Surrogate-model predictions

[estimated HSE06] monoclinic HfO2, carbon–lithium defect pair (CO–LiHf): binding energy of the complex (C_{O}^1+ + Li_{Hf}^3- → (C_{O}-Li_{Hf})^2-, > 0 is attractive) = 1.74 eV
[ML-HSE06] 4H-SiC in P6_3mc, #186, vanadium incorporated on the silicon sublattice complexed with vanadium incorporated on the silicon sublattice: binding energy of the complex (vanadium_{Si}^0 + vanadium_{Si}^0 → (vanadium_{Si}-vanadium_{Si})^0, > 0 is attractive) = 0.48 eV
[ML-predicted HSE06] θ-Al2O3 in C2/m, #12, carbon–lithium defect pair (C_{Al}–Li_{i}) (remark: shallow levels aren't counted): trap level E_t − E_v (3−/2−) = 6.31 eV
[estimated HSE06] monoclinic ZrO2, hafnium–phosphorus defect pair (HfZr–PZr): binding energy of the complex (Hf_{Zr}^0 + P_{Zr}^3- → (Hf_{Zr}-P_{Zr})^3-, > 0 is attractive) = 0.06 eV